Predictions of a model fitted to DFT for known or invented materials (not simulated directly).

When amorphous Hf94Nb6 oxynitride with 31% N is calculated with ML-r2SCAN with HSE06's shift (remark: a learned potential made the glass; this method failed a lab check), the predicted Tauc optical gap is 3.4 eV. When a-Al–Hf–La–Si–O (12.9 at.% Al, 9.2 at.% Hf, 8.9 at.% La, 5.9 at.% Si and 63 at.% O) is calculated with ML-r2SCAN with HSE06's shift (remark: a learned potential made the glass; this method failed a lab check), the predicted Tauc optical gap is 6.0 eV. We ran ML-r2SCAN with HSE06's shift on a-Ge–B–Si–O (19.8 at.% Ge, 8 at.% B, 6.9 at.% Si and 65.3 at.% O) (remark: a learned potential made the glass; this method failed a lab check) and found that its predicted Tauc optical gap is 5.6 eV. We ran ML-r2SCAN with HSE06's shift on a-BiSbS (atomic ratio Bi:Sb:S = 76:15:9) (remark: a learned potential made the glass; this method failed a lab check) and found that its predicted Tauc optical gap is 0.7 eV. We ran ML-r2SCAN with HSE06's shift on a-B–Ca–Si–Al–O (25.9 at.% B, 7.3 at.% Ca, 5.3 at.% Si, 2 at.% Al and 59.6 at.% O) (remark: a learned potential made the glass; this method failed a lab check) and found that its predicted Tauc optical gap is 7.1 eV. When a-GaTe (atomic ratio Ga:Te = 18:82) is calculated with ML-r2SCAN with HSE06's shift (remark: a learned potential made the glass; this method failed a lab check), the predicted Tauc optical gap is 0.6 eV. We ran ML-r2SCAN with HSE06's shift on amorphous Ge31In13Se56 (remark: a learned potential made the glass; this method failed a lab check) and found that its predicted Tauc optical gap is 1.1 eV. We ran ML-r2SCAN with HSE06's shift on a-GeSbS (atomic ratio Ge:Sb:S = 17:22:61) (remark: a learned potential made the glass; this method failed a lab check) and found that its predicted Tauc optical gap is 2.0 eV. When a-La–Al–Zr–Te–O (18.9 at.% La, 7.9 at.% Al, 7.9 at.% Zr, 3 at.% Te and 62.2 at.% O) is calculated with ML-r2SCAN with HSE06's shift (remark: a learned potential made the glass; this method failed a lab check), the predicted Tauc optical gap is 4.6 eV. When amorphous Si76Zn24 oxide is calculated with ML-r2SCAN with HSE06's shift (remark: a learned potential made the glass; this method failed a lab check), the predicted Tauc optical gap is 5.0 eV. We ran ML-r2SCAN with HSE06's shift on a-Ti–Zr–Si–Ta–O (9 at.% Ti, 9 at.% Zr, 7.4 at.% Si, 6.8 at.% Ta and 67.8 at.% O) (remark: a learned potential made the glass; this method failed a lab check) and found that its predicted Tauc optical gap is 4.5 eV. We ran ML-r2SCAN with HSE06's shift on amorphous InSc alloy (atomic ratio In:Sc = 58:42) (remark: a learned potential made the glass; this method failed a lab check) and found that its predicted Tauc optical gap is 2.1 eV. When a-Al–B–O–N (26.9 at.% Al, 15.8 at.% B, 43.5 at.% O and 13.7 at.% N) is calculated with ML-r2SCAN with HSE06's shift (remark: a learned potential made the glass; this method failed a lab check), the predicted Tauc optical gap is 5.4 eV. We ran ML-r2SCAN with HSE06's shift on amorphous Si76Mg24 oxynitride with 71% N (remark: a learned potential made the glass; this method failed a lab check) and found that its predicted Tauc optical gap is 4.8 eV. We ran ML-r2SCAN with HSE06's shift on amorphous In39Mg28Te33 (remark: a learned potential made the glass; this method failed a lab check) and found that its predicted Tauc optical gap is 1.0 eV. When a-GeAsTe (atomic ratio Ge:As:Te = 37:29:34) is calculated with ML-r2SCAN with HSE06's shift (remark: a learned potential made the glass; this method failed a lab check), the predicted Tauc optical gap is 0.4 eV. When a-Si–B–O–N (33.1 at.% Si, 7.3 at.% B, 24.4 at.% O and 35.2 at.% N) is calculated with ML-r2SCAN with HSE06's shift (remark: a learned potential made the glass; this method failed a lab check), the predicted Tauc optical gap is 4.9 eV. We ran ML-r2SCAN with HSE06's shift on amorphous Hf67Mg21B12 oxynitride with 15% N (remark: a learned potential made the glass; this method failed a lab check) and found that its predicted Tauc optical gap is 4.3 eV. When a-W–In–Al–O (15.1 at.% W, 9.6 at.% In, 6.2 at.% Al and 69.1 at.% O) is calculated with ML-r2SCAN with HSE06's shift (remark: a learned potential made the glass; this method failed a lab check), the predicted Tauc optical gap is 4.2 eV. We ran ML-r2SCAN with HSE06's shift on a-La–Si–O–N (21.6 at.% La, 19.9 at.% Si, 31 at.% O and 27.5 at.% N) (remark: a learned potential made the glass; this method failed a lab check) and found that its predicted Tauc optical gap is 3.8 eV. When amorphous Si86K14 oxide is calculated with ML-r2SCAN with HSE06's shift (remark: a learned potential made the glass; this method failed a lab check), the predicted Tauc optical gap is 7.0 eV. We ran ML-r2SCAN with HSE06's shift on a-Al–Ge–Te–O (37.15 at.% Al, 1.98 at.% Ge, 0.4 at.% Te and 60.47 at.% O) (remark: a learned potential made the glass; this method failed a lab check) and found that its predicted Tauc optical gap is 5.1 eV. We ran ML-r2SCAN with HSE06's shift on a-ZnTeSe (atomic ratio Zn:Te:Se = 16:55:29) (remark: a learned potential made the glass; this method failed a lab check) and found that its predicted Tauc optical gap is 0.7 eV. We ran ML-r2SCAN with HSE06's shift on a-B–Mg–La–O (32.8 at.% B, 4.9 at.% Mg, 3.3 at.% La and 59 at.% O) (remark: a learned potential made the glass; this method failed a lab check) and found that its predicted Tauc optical gap is 7.0 eV. When amorphous Ta71Al16La13 oxide is calculated with ML-r2SCAN with HSE06's shift (remark: a learned potential made the glass; this method failed a lab check), the predicted Tauc optical gap is 4.8 eV. We ran ML-r2SCAN with HSE06's shift on a-La–Ga–O (30 at.% La, 10 at.% Ga and 60 at.% O) (remark: a learned potential made the glass; this method failed a lab check) and found that its predicted Tauc optical gap is 4.9 eV. We ran ML-r2SCAN with HSE06's shift on amorphous Si82B16Ca2 oxide (remark: a learned potential made the glass; this method failed a lab check) and found that its predicted Tauc optical gap is 8.0 eV. We ran ML-r2SCAN with HSE06's shift on a-Nb–Ca–O–N (30.9 at.% Nb, 5.9 at.% Ca, 23.4 at.% O and 39.8 at.% N) (remark: a learned potential made the glass; this method failed a lab check) and found that its predicted Tauc optical gap is 2.9 eV. When amorphous B49Ti26Hf16Zr9 oxide is calculated with ML-r2SCAN with HSE06's shift (remark: a learned potential made the glass; this method failed a lab check), the predicted Tauc optical gap is 4.4 eV. When amorphous Hf45Ta33Ba13Si9 oxide is calculated with ML-r2SCAN with HSE06's shift (remark: a learned potential made the glass; this method failed a lab check), the predicted Tauc optical gap is 5.1 eV. When a-Si–Al–Y–O–N (25.7 at.% Si, 15.1 at.% Al, 1.3 at.% Y, 22 at.% O and 35.9 at.% N) is calculated with ML-r2SCAN with HSE06's shift (remark: a learned potential made the glass; this method failed a lab check), the predicted Tauc optical gap is 4.8 eV. We ran ML-r2SCAN with HSE06's shift on a-Nb–P–Sc–O (25.36 at.% Nb, 2.59 at.% P, 0.86 at.% Sc and 71.18 at.% O) (remark: a learned potential made the glass; this method failed a lab check) and found that its predicted Tauc optical gap is 4.2 eV.